Learned estimates of DFT results for real and hypothetical materials (not calculations).

With ML-DFT-r2SCAN, we obtain for Mn$_4$V$_3$Ga$_2$Pt (#12) a plasma frequency of 2.93 eV.
With ML-DFT-r2SCAN, we obtain for Sr$_2$FeSi$_3$ (#194) a plasma frequency of 1.73 eV.
With ML-DFT-r2SCAN, we obtain for ScInCoSe (P4/mbm) a plasma frequency of 2.58 eV.
With ML-DFT-r2SCAN, we obtain for NbFeNi$_4$BIr$_2$ (#216) a plasma frequency of 2.27 eV.
With ML-DFT-r2SCAN, we obtain for CaRuB$_4$ (#55) a plasma frequency of 2.33 eV.
Calculations on Sr$_3$InGe$_2$Pd$_3$ (#136) with an ML model of the bands' velocities (r2SCAN, with PBEsol's spin-orbit correction) yield a plasma energy in r2SCAN of 3.21 eV.
Calculations on Mn3RuIr2Si3 (Amm2) with ML-DFT-r2SCAN yield a plasma frequency of 2.96 eV.
Calculations on Hf$_3$Bi (#148) with ML-r2SCAN, from the Fermi surface yield a mean plasma frequency of 2.14 eV.
With ML-DFT-r2SCAN, we obtain for HfZr$_2$NbN (#123) a plasma frequency of 4.71 eV.
With ML-DFT-r2SCAN, we obtain for YFe$_2$B$_2$ (#70) a plasma frequency of 2.21 eV.
Calculations on Ho$_7$Zr$_5$Zn$_7$In$_{36}$ (#216) with ML-DFT-r2SCAN yield a plasma frequency of 2.55 eV.
With ML-DFT-r2SCAN, we obtain for CaMgSc$_6$Mn$_2$Ag$_2$ (#74) a plasma frequency of 2.09 eV.
Calculations on SrNi$_2$Cu (#166) with ML-r2SCAN, from the Fermi surface yield a mean plasma frequency of 4.29 eV.
With ML-DFT-r2SCAN, we obtain for TiFe$_4$Si (#216) a plasma frequency of 2.59 eV.
With ML-DFT-r2SCAN, we obtain for Pb$_5$PdAu$_2$ (#55) a plasma frequency of 4.71 eV.
Calculations on W$_3$NbZn$_2$ (#65) with ML-DFT-r2SCAN yield a plasma frequency of 3.92 eV.